Properties predicted by machine learning for materials that may not exist (not calculations)

When amorphous SiO2/HfO2 with an oxide layer of Tm is calculated with ML-r²SCAN (remark: a learned potential made the glass; this method failed a lab check; the HfO2 is largely crystalline), the threshold voltage shift is -0.244 V.
When GeBPO5 [P-1] (temperature: 300) is calculated with ML-r²SCAN+rVV10, the isotopically pure average lattice thermal conductivity at 300 K (r2SCAN, BTE) is 3.5 W m⁻¹ K⁻¹.
We ran ML-r²SCAN on a (511)-oriented AlNb2Re3 surface [Cmmm] and found that its surface energy γ is 3.10 J/m².
We ran ML-HSE on a (01-12)-oriented Ba3Sr3U2Cu2S12 surface [R-3c] (from the bulk band edges) and found that its ionization energy is 4.73 eV.
When amorphous Si55Ta27La18 oxynitride with 19% N is calculated with ML-r²SCAN (remark: a learned potential made the glass), the predicted electronic band gap taking tail states into account is 3.02 eV.
When Fe substituting for Ca in Ca5Si2N6 [C2/m] is calculated with ML-r²SCAN with HSE06 band edges (remark: further charges may be stable), the ε(+1/0) − Ev is 1.53 eV.
When K2TaSbO6 [Fm-3m] is calculated with ML-r²SCAN, the incompressibility is 193 GPa.
We ran ML-r²SCAN on CaNi2Pt2 [P4/mbm] and found that its shear modulus is 61 GPa.
We ran ML-r²SCAN+U and HSE06 on NiSn2F6 [Cm] and found that its static dielectric constant is 14.6.
We ran ML-r²SCAN+rVV10 with HSE06 band edges on the CuAl2(110) [I4/mcm]/SiO2(001) [I-42d] contact (remark: this method failed a lab check) and found that its electron barrier height is 2.85 eV.
We ran ML-r²SCAN+rVV10 on K2SrInS4 [P2/m] and found that its valence-band hole effective mass is 2.01 m_0.
We ran ML-r²SCAN+rVV10 on La7Bi3CN [P4_2/nnm] and found that its incompressibility is 63 GPa.
When Ag17IrRe18O36 [P-3m1] is calculated with ML-r²SCAN, the incompressibility is 178 GPa.
We ran ML-HSE06+SOC on the junction between Ge0.71875Si0.28125 and GaAs, coherently strained to (110)-oriented Ge (remark: this method failed a lab check) and found that its valence band offset ΔEv (positive if lower in GaAs) is 0.40 eV.
When the ZrNi2Ga/O-terminated diamond(110) metal-semiconductor junction is calculated with ML-r²SCAN, the interfacial energy is -2.05 J/m².
When LiZrIrGe [F-43m] is calculated with ML-GW (G0W0@r²SCAN), the predicted band gap is 1.88 eV.
We ran ML-r²SCAN+rVV10 with HSE06 band edges on P63/mmc Dy(0001) on Fm-3m HgF2(100) (remark: this method failed a lab check; 4f levels left out) and found that its electron barrier height is -0.11 eV.
When CdTh5Se4 [R-3m] is calculated with ML-r²SCAN+rVV10, the predicted band gap is 0.00 eV.
When FrCs3K6Li2Bi4 [Cmcm] is calculated with ML-r²SCAN+rVV10 (remark: without LO-TO splitting), the ω_max(Γ) is 325 cm⁻¹.
We ran ML-r²SCAN on a (10-14)-oriented Mg3Ga7 surface [R-3m] and found that its vacuum work function is 3.98 eV.
We ran ML-r²SCAN+rVV10 on GaSnTe glass (atomic ratio Ga:Sn:Te = 34:11:55) (remark: a learned potential made the glass) and found that its energy of formation from the elements is -0.24 eV per atom.
When Ni6Ge3Sb [C2] is calculated with ML-r²SCAN, the incompressibility is 159 GPa.
We ran ML-r²SCAN+rVV10 on ZnIn2Se4 [P3m1] and found that its valence-band hole effective mass is 0.97 m_0.
When BaSrInV [Amm2] is calculated with ML-r²SCAN, the plasma frequency ωp is 1.61 eV.